crystal; space group; case; method; result
TcHICl6; P1; -; ML-r2SCAN+rVV10; mh* 11.0 m_0
MnCs4Cl7; C2/m; -; ML-r2SCAN+U+rVV10; mh* 8.1 m_0
Cd2BiLuO6; R-3; -; ML-r2SCAN, without spin-orbit coupling, averaged at 300 K, over all directions; direction-averaged hole mass 2.97 m_0
AgCsRbBr3; P4/nmm; -; ML-r2SCAN+rVV10; mh* 1.86 m_0
AlSr3Na3P4; Cm; -; ML-r²SCAN; mh* 0.78 m_0
Bi3F8; Cc; -; ML-r²SCAN; mh* 9.9 m_0
IrGa5Ge3O15; P21/m; carriers: both; ML-HSE06 with spin-orbit coupling where it matters, averaged at 300 K, over all directions; direction-averaged hole mass from HSE06 5.5 m_0
VNaOF4; P1; -; ML-r2SCAN+rVV10; mh* 13.5 m_0
Na2H4Te2O7; P-1; -; ML-r²SCAN; mh* 5.3 m_0
DyAgS2; Pc; -; ML-r2SCAN+rVV10; mh* 0.77 m_0
Sr4SeSO10; P63/mmc; -; ML-r²SCAN; mh* 2.44 m_0
BiSb3F20; C2; -; ML-r²SCAN; mh* 30.1 m_0
NaCaMn2Cl7; P2/m; -; ML-r2SCAN+U+rVV10; mh* 6.2 m_0
ZnCs2At4; Pnma; -; ML-r2SCAN+rVV10; mh* 1.10 m_0
CsBi(HSbO4)F2; C2221; -; ML-r2SCAN+U; mh* 3.04 m_0
Y2O2IBr; P4mm; -; ML-r2SCAN+rVV10; mh* 0.96 m_0
RbFeSnO4; P21/m; -; ML-r²SCAN; mh* 5.3 m_0
NpSc2Na2S6; C2/m; -; ML-r2SCAN+rVV10; mh* 10.8 m_0
Cs10Ag2As3P; P21; -; ML-r2SCAN+rVV10; mh* 3.7 m_0
NiTeSe3O12; P1; -; ML-r2SCAN+U; mh* 9.6 m_0
Cs2AlOHF5; C2/m; -; ML-r2SCAN+rVV10; mh* 26.5 m_0
Tl9H6DyN3O7; P-1; -; ML-r2SCAN+rVV10; mh* 2.10 m_0
Tl4HfNaH3F12; P-1; -; ML-r²SCAN; mh* 4.7 m_0
LiTcO2F4; P-421m; -; ML-r2SCAN+rVV10, averaged at 300 K; direction-averaged hole mass 25.3 m_0
Hg2CdO2; C2/m; -; ML-r²SCAN; mh* 0.85 m_0
TiSbP3O12; C2/m; -; ML-r2SCAN+U; mh* 5.9 m_0
Sc2NaKCs4F12; Fm-3m; -; ML-r²SCAN; mh* 15.3 m_0
ZnMgSeS; R3m; -; ML-r²SCAN; mh* 0.83 m_0
PdK2F8; C2/m; -; ML-r²SCAN; mh* 14.7 m_0
Ag2Cl2B3·H2B; Pbcm; -; ML-r²SCAN; mh* 1.19 m_0
RhFe4Li6NaKO13; C2/c; -; ML-r2SCAN+U; mh* 4.6 m_0
As9O17; P-1; -; ML-HSE06; mh* 3.3 m_0